Estimates for ideal, clean interfaces

[surrogate r²SCAN+rVV10] Fm3̄m Ag(111) deposited on Fm3̄m YSe(100): separation work = 1.23 J/m²
[surrogate r²SCAN+rVV10] Fm-3m Ag(111) on Pm-3m Po(100): separation work = 1.14 J/m²
[surrogate r²SCAN+rVV10] P6̄m2 MoC(101̄1) deposited on Fm3̄m Cu(111): separation work = 3.17 J/m²
[surrogate r²SCAN+rVV10] Pa3̄ CuS₂(100) deposited on Fm3̄m TiN(100): separation work = 1.39 J/m²
[surrogate r²SCAN+rVV10] P2₁/c Pd₇Se₂(101̄) deposited on P6̄m2 WC(101̄0): separation work = 2.73 J/m²
[surrogate r²SCAN+rVV10] Os(0001)/AlF₃(101̄0) interface (remark: this method failed a lab check: a work of adhesion's change between two substrates): ideal work of separation (W_sep) = 0.34 J/m²
[surrogate r²SCAN+rVV10] Pm3̄m SrTl(110) deposited on Pnnm FeAs₂(001) (remark: this method failed a lab check: work of separation): separation work = 1.78 J/m²
[surrogate r²SCAN+rVV10] P4/mmm FePt(001) deposited on Fm3̄m Cs₂TeCl₆(100) (remark: this method failed a lab check: work of separation): separation work = 0.4 J/m²
[surrogate r²SCAN+rVV10] CuAu(101)/Mo-ended MoB₂(0001) interface (remark: this method has passed no lab check, and failed one on pairs that react): ideal work of separation (W_sep) = 3.72 J/m²
[surrogate r²SCAN+rVV10] R-3m Cs2O(0001) on P63/mmc Sc2O2S(0001): separation work = 0.4 J/m²
[surrogate r²SCAN+rVV10] Fe(110) on ScB2(10−11) (aluminium diboride structure) (remark: this method has passed no lab check, and failed one on pairs that react): ideal work of separation (W_sep) = 4.17 J/m²
[surrogate r²SCAN+rVV10] Ga(010) on Ni2Si(101) (Co2Si structure) (remark: this method has passed no lab check, and failed one on pairs that react): ideal work of separation (W_sep) = 2.66 J/m²